Surrogate-model predictions

## monoclinic ZrO₂ (P2₁/c), migration of the C_{Zr}–Vac_{Zr} pair, -4 charge state
surrogate r2SCAN meta-GGA results
migration barrier: 3.51 eV

## rhombohedral LiTaO₃ (R3c), Sb diffusing interstitially, +3 charge state
ML-predicted r2SCAN meta-GGA results
migration barrier: 2.07 eV

## Al2O3 (R-3c), N migration by the interstitial mechanism, corundum, charge -1
ML-predicted HSE06 hybrid DFT results
migration barrier: 1.91 eV

## AlAs, vanadium diffusing interstitially, +1 charge state
ML-HSE06 hybrid DFT results
migration barrier: 1.18 eV

## polar orthorhombic HfO₂ (Pca2₁), Ni diffusing interstitially, +1 charge state
ML-r2SCAN meta-GGA results
migration barrier: 1.65 eV

## Si, Cr diffusing interstitially, -1 charge state
surrogate HSE06 hybrid DFT results
migration barrier: 0.77 eV

## MgO, As diffusing interstitially, neutral
ML-predicted r2SCAN meta-GGA results
migration barrier: 0.62 eV

## rutile SnO₂ (P4₂/mnm), Ba diffusing interstitially, +2 charge state
ML-estimated r2SCAN meta-GGA results
migration barrier: 1.2 eV

## 4H-SiC (P6₃mc), migration of the Mn_{Si}–Vac_{Si} pair, -3 charge state
estimated r2SCAN meta-GGA results
migration barrier: 3.69 eV

## orthorhombic Si₂N₂O (Cmc2₁), Ag diffusing interstitially, +2 charge state
surrogate r2SCAN meta-GGA results
migration barrier: 0.67 eV

## zircon-type ZrSiO₄ (I4₁/amd), Sc diffusing interstitially, +3 charge state
ML-r2SCAN meta-GGA results
migration barrier: 0.53 eV

## AlN, Mg diffusing interstitially, neutral
ML-predicted r2SCAN meta-GGA results
migration barrier: 1.21 eV

## β-Si₃N₄ (P6₃/m), Zn diffusing interstitially, neutral
ML-predicted r2SCAN meta-GGA results
migration barrier: 0.14 eV

## TiN, migration of the Al_{N}–Vac_{N} pair
ML-r2SCAN meta-GGA results
migration barrier: 3.82 eV

## orthorhombic NiSi (Pnma), migration of the Cd_{Ni}–Vac_{Ni} pair
ML-predicted r2SCAN meta-GGA results
migration barrier: 2.48 eV

## GaP, Ge diffusing interstitially, +2 charge state
ML-estimated r2SCAN meta-GGA results
migration barrier: 1.35 eV